Estimates from a network trained on simulations for real and hypothetical materials:

ML-DFT-r2SCAN run on weberite-type Dy3TaO7 [C2221] finished: total (electronic + ionic) dielectric constant = 23
ML-r²SCANh run on SrAg7FeV7F48 [C2/m] finished: total (electronic + ionic) dielectric constant = 8
ML-DFT-HSE06 run on Li2Hf12O25 [P1] finished: total (electronic + ionic) dielectric constant = 18
ML-r²SCAN and r²SCAN+rVV10 run on Sr3AlAs3 [Cmce] finished: total (electronic + ionic) dielectric constant = 16
ML-r²SCAN and r²SCAN+rVV10 run on Au2ZrTe3 [C2/m] finished: total (electronic + ionic) dielectric constant = 21
ML-r²SCAN+U, with HSE06's ε∞ run on TiAsO4 [P21/c] finished: total (electronic + ionic) dielectric constant = 21
ML-r²SCAN+U and HSE06 run on LaSeBiO6 [Cc] finished: total (electronic + ionic) dielectric constant = 24
ML-r²SCAN and r²SCAN+rVV10 run on LiGaSnS4 [I-4] finished: total (electronic + ionic) dielectric constant = 8
ML-r²SCAN and r²SCAN+rVV10 run on InSb2S4I [C2/m] finished: total (electronic + ionic) dielectric constant = 44
ML-PBE0 run on SrSiO2(CN2) [Cm] finished: total (electronic + ionic) dielectric constant = 7
ML-r²SCAN and r²SCAN+rVV10 run on Sr2GeO2S2 [Ama2] finished: total (electronic + ionic) dielectric constant = 10
ML-DFT-r2SCAN run on Na2CrO4 [Pnma] finished: total (electronic + ionic) dielectric constant = 5.7
ML-DFT-r2SCAN run on Gd2(SeO4)3 [R-3c] finished: total (electronic + ionic) dielectric constant = 6.2
ML-B3LYP run on LiBeAs [P32] finished: total (electronic + ionic) dielectric constant = 13
ML-r²SCAN+U run on YCrO3 [R3c] finished: total (electronic + ionic) dielectric constant = 18
ML-r²SCAN0 run on NaCaP [P-62m] finished: total (electronic + ionic) dielectric constant = 14
ML-DFT-r2SCAN run on ordered Na1.5Li1.5BiO3 [R-3] finished: total (electronic + ionic) dielectric constant = 9
ML-r²SCAN and HSE06 run on YMnO2(BO3) [Pnna] finished: total (electronic + ionic) dielectric constant = 13
ML-r²SCAN and r²SCAN+rVV10 run on C4H8ScKO4 [C2/c] finished: total (electronic + ionic) dielectric constant = 4.7
ML-r²SCAN+U and HSE06 run on CaTeO4 [P21/c] finished: total (electronic + ionic) dielectric constant = 12
ML-r²SCANh run on La3SiBr4F [Pnma] finished: total (electronic + ionic) dielectric constant = 14
ML-r²SCAN and r²SCAN+rVV10 run on Sn2SiSe6 [C2/c] finished: total (electronic + ionic) dielectric constant = 11
ML-r²SCAN+U and HSE06 run on Ba4Sr8Fe14O33 [P2] finished: total (electronic + ionic) dielectric constant = 18
ML-r²SCAN and HSE06 run on BeSiAs2 [Pmc21] finished: total (electronic + ionic) dielectric constant = 10
ML-r²SCAN and HSE06 run on CaBiVO5 [P21/c] finished: total (electronic + ionic) dielectric constant = 15
ML-DFT-r2SCAN run on LiBe4N3 [P21] finished: total (electronic + ionic) dielectric constant = 11
ML-DFT-r2SCAN run on In2HfS5 [Pbam] finished: total (electronic + ionic) dielectric constant = 20
ML-r²SCAN+U and HSE06 run on TeTiWO6 [P42nm] finished: total (electronic + ionic) dielectric constant = 42
ML-r²SCAN and r²SCAN+rVV10 run on At2NiBr4 [P4/mmm] finished: total (electronic + ionic) dielectric constant = 10
ML-DFT-r2SCAN run on AlTi2O5 [Cmc21] finished: total (electronic + ionic) dielectric constant = 18
ML-r²SCAN and r²SCAN+rVV10 run on Mg4NiTe4 [R3m] finished: total (electronic + ionic) dielectric constant = 11
ML-HSEsol run on CaPtMoO6 [P312] finished: total (electronic + ionic) dielectric constant = 19